Crystal & Symmetry & Method & Bulk modulus [GPa] \\
\hline
Ba$_{2}$Zn$_{3}$Se$_{5}$ & Cm & ML-r2SCAN+rVV10 & 45.2 \\
LaNb$_{2}$N$_{3}$ & Immm & ML-r2SCAN meta-GGA & 218 \\